Machine-learning estimates, not calculations

According to surrogate HSE06, the (Mg_In–I_O) defect complex in bixbyite In2O3 has an association energy (neutral pair from neutral constituents, positive = bound) of 2.87 eV.

At the ML-estimated HSE06 level, the (Zn_Ga–P_Sb) defect complex in zinc-blende GaSb (F-43m, no. 216) shows an association energy (P_Sb^0 + Zn_Ga^1- ⇌ (P_Sb-Zn_Ga)^1-, positive = bound) of 0.11 eV.

According to surrogate HSE06, the (Ca_Hf–Al_Hf) defect complex in ferroelectric orthorhombic HfO2 (remark: shallow levels aren't counted) has a charge-state transition level (1+/0) referenced to the VBM of 0.69 eV.

According to ML-estimated HSE06, Al on Hf's site next to Mo on Hf's site in HfSiO4 (I41/amd) has an association energy (Al_Hf^0 + Mo_Hf^2+ ⇌ (Al_Hf-Mo_Hf)^2+, positive = bound) of 0.07 eV.

According to estimated HSE06, diffusion of interstitial K in zinc-blende BN (charge state +1) has a migration barrier of 1.76 eV.

At the ML-HSE06 level, the (Hf_Al–B_Al) defect complex in alpha-Al2O3 (R-3c, no. 167) shows an association energy (B_Al^2- + Hf_Al^0 ⇌ (B_Al-Hf_Al)^2-, positive = bound) of 2.12 eV.

According to ML-HSE06, the (Ga_i–Ga_i) defect complex in hexagonal GaN has an association energy (E_F at midgap, positive = bound) of -1.01 eV.

According to surrogate HSE06, the (Zr_Ti–As_Ti) defect complex in tetragonal SrTiO3 (I4/mcm, no. 140) has an association energy (neutral pair from neutral constituents, positive = bound) of -0.09 eV.

According to surrogate HSE06, the (O_P–La_In) defect complex in zinc-blende InP (remark: shallow levels aren't counted) has a charge-state transition level (1+/0) referenced to the VBM of 1.12 eV.

At the surrogate HSE06 level, the (Na_i–Ga_N) defect complex in 2H-AlN shows an association energy (Ga_N^2- + Na_i^1+ ⇌ (Ga_N-Na_i)^1-, positive = bound) of 1.66 eV.

According to estimated HSE06, the (Y_Zr–Be_Hf) defect complex in monoclinic ordered Hf0.5Zr0.5O2 (Pc, no. 7) (ordered arrangement of the alloy atoms) has an association energy (Fermi level at the host's own trapped hole's level, positive = bound) of 1.32 eV.

At the ML-estimated HSE06 level, the (Ta_Sn–Ta_Sn) defect complex in tetragonal rutile SnO2 shows an association energy (E_F at midgap, positive = bound) of -0.21 eV.

According to ML-predicted HSE06, the (Mo_Ti–Ga_O) defect complex in rutile (TiO2) has an association energy (Ga_O^0 + Mo_Ti^1+ ⇌ (Ga_O-Mo_Ti)^1+, positive = bound) of 0.62 eV.

According to ML-r2SCAN, Hf migration by the interstitial mechanism in ZrO2 (P42/nmc) (tetragonal, charge +2) has a migration barrier of 1.93 eV.

According to estimated r2SCAN, Cd migration by the vacancy mechanism in GeO2 (P42/mnm) (rutile, on Ge's site, paired with a vacancy of Ge, charge -6) has a migration barrier of 2.41 eV.

According to ML-predicted HSE06, the (Cr_i–Si_C) defect complex in cubic diamond (C) (remark: shallow levels aren't counted) has a charge-state transition level (2+/1+) referenced to the VBM of 1.78 eV.

According to ML-estimated HSE06, interstitial Cl next to interstitial Cu in diamond cubic Si (Fd-3m) has an association energy (Cl_i^1+ + Cu_i^1+ ⇌ (Cl_i-Cu_i)^2+, positive = bound) of -0.06 eV.

At the surrogate HSE06 level, the (Ta_Ce–Be_Ce) defect complex in ceria (CeO2) shows an association energy (Be_Ce^2+ + Ta_Ce^1+ ⇌ (Be_Ce-Ta_Ce)^3+, positive = bound) of 0.49 eV.

According to surrogate HSE06, the (Zn_Si–Y_C) defect complex in 3C-SiC has an association energy (Y_C^1+ + Zn_Si^2- ⇌ (Y_C-Zn_Si)^1-, positive = bound) of 2.4 eV.

At the ML-HSE06 level, the (Cu_i–C_W) defect complex in 2H-WS2 shows an association energy (E_F at the VBM, positive = bound) of 0.84 eV.

At the estimated HSE06 level, the (Mg_Si–C_O) defect complex in zircon-type ZrSiO4 shows an association energy (neutral pair from neutral constituents, positive = bound) of 5.27 eV.

At the ML-predicted r2SCAN level, migration of the La_C–V_C pair in rock-salt TiC shows a migration barrier of 4.99 eV.

According to ML-predicted HSE06, the (F_N–B_Si) defect complex in sinoite (Si2N2O) (remark: shallow levels aren't counted) has a charge-state transition level (1-/3-) referenced to the VBM of 6.44 eV.

According to estimated r2SCAN, migration of the Re_Zn–V_Zn pair in zinc-blende ZnTe (charge state -1) has a migration barrier of 1.72 eV.